# Predictions of a model fitted to DFT for known or invented materials (not calculations)

amorphous Ba0.85Al0.15O0.88N0.13 | ML-r²SCAN+rVV10 (remark: a learned potential made the glass) | formation energy -2.59 eV/atom
BaIrGa [P4/nmm], (103) surface | ML-PBEsol | work function 2.88 eV
(HBrO3)(XeF2) [Pnma] | ML-r²SCAN+rVV10 | electron effective mass 2.29 m_e
In0.625Ga0.375As0.5P0.5/Al0.5Ga0.5P0.25Sb0.75 heterojunction, coherently strained to (001)-oriented InP | ML-HSE06 + SOC (remark: this method failed a lab check) | hole barrier from the first layer into the second -0.51 eV